Machine-learning estimates for materials that may not exist (not calculations)

When Rb2TlRhF6 [Fm-3m] (temperature: 300) is calculated with ML-r2SCAN, the average lattice thermal conductivity κ_L at 300 K without isotope scattering (Boltzmann transport equation, r2SCAN) is 0.64 W/m·K.
When the In0.375Al0.625P0.9375Sb0.0625–In0.25Al0.125Ga0.625As heterointerface on a (001) InP substrate is calculated with ML-HSE06 + SOC (remark: this method failed a lab check), the band offset VBM(In0.375Al0.625P0.9375Sb0.0625) − VBM(In0.25Al0.125Ga0.625As) is -0.39 eV.
We ran ML-RPBE on a (100) slab of SmIrO3 [C2/m, monoclinic] and found that its ΔE_Cl (RPBE) is -0.85 eV.
When Si0.82Sc0.14Ti0.04O1.006N0.616 glass is calculated with an ML model of a learned potential, the dens. is 2.78 g/cm^3.
We ran ML-r2SCAN+rVV10 on Ag2SnGeSb2Se6 [P6_3/mmc, hexagonal] and found that its incompressibility is 53 GPa.
We ran ML-r2SCAN+rVV10 on Nb2WMo2O14 [Cm] and found that its heat of formation is -2.44 eV per atom.
When a film of cubic NbC(100) on tetragonal AlInP2(001) [zincblende (100)] is calculated with ML-r2SCAN+rVV10 with HSE06 band edges (remark: this method failed a lab check), the Schottky barrier Φ_n is 1.20 eV.
We ran ML-r2SCAN on CaDy2Ta2WN6 [R32] and found that its m_h* is 0.36 mₑ.
We ran ML-r2SCAN on BaNi2Ga2 [I4/mmm] (remark: without LO-TO splitting) and found that its ω_max(Γ) is 231 cm⁻¹.
We ran ML-r2SCAN with HSE06 band edges on SnP3 on SiGe(110) (remark: this method failed a lab check) and found that its Schottky barrier Φ_n is 0.50 eV.
When the cubic KCl(100)/tetragonal Bi2O2Se(101) heterojunction is calculated with ML-r2SCAN+rVV10 with HSE06 band edges, the band offset VBM(KCl) − VBM(Bi2O2Se) is -2.43 eV.
When Ta and V on each other's sites in LaTaTlV8 [I4mm, tetragonal] (charge: 0) is calculated with ML-r2SCAN, the formation energy of a close antisite pair is -0.19 eV.
When TiPt3Ge2 [C2/m, monoclinic] is calculated with ML-r2SCAN, the predicted VBM–CBM gap is 0.00 eV.
When Sb37As14Zr49 glass is calculated with ML-r2SCAN with HSE06's shift (remark: a learned potential made the glass; this method failed a lab check), the predicted Tauc-plot optical bandgap is 2.10 eV.
When Ga9H9BrAsN5 [P-1, triclinic] is calculated with ML-HSE06, the predicted VBM–CBM gap is 2.10 eV.
When W37Te27Se31S5 glass is calculated with ML-r2SCAN with HSE06's shift (remark: a learned potential made the glass; this method failed a lab check), the predicted Tauc-plot optical bandgap is 1.63 eV.
We ran ML-HSE06 + SOC on the InAs1−xPx (x = 0.125)–In0.6875Ga0.3125P0.875Sb0.125 heterointerface on a (110) InP substrate (remark: this method failed a lab check) and found that its band offset VBM(InAs0.875P0.125) − VBM(In0.6875Ga0.3125P0.875Sb0.125) is 0.25 eV.
We ran ML-HSE06 on Ge39As8Te53 glass (remark: a learned potential made the glass) and found that its predicted electronic gap not counting tail states is 1.23 eV.
We ran ML-r2SCAN on Ga4CuZn4AlSi10P20 [I-4, tetragonal] and found that its modulus of rigidity (G) is 58 GPa.
When TiBe11Si [I4/mcm, tetragonal] is calculated with ML-r2SCAN, the predicted VBM–CBM gap is 0.00 eV.
When Cs3BaThPb2S7 [C2/m, monoclinic] is calculated with ML-r2SCAN (remark: without LO-TO splitting), the ω_max(Γ) is 305 cm⁻¹.
When a film of rhombohedral Pt3Te4(0001) on rhombohedral CaPdF6(01-12) is calculated with ML-r2SCAN+rVV10 with HSE06 band edges (remark: this method failed a lab check), the Schottky barrier Φ_n is 0.67 eV.
We ran ML-r2SCAN on a neutral O vacancy in La3ScO6 [Cmc21] (O-rich) and found that its E_f is 6.52 eV.
We ran ML-HSE06 on K2BaIrO5 [Immm] and found that its predicted VBM–CBM gap is 1.97 eV.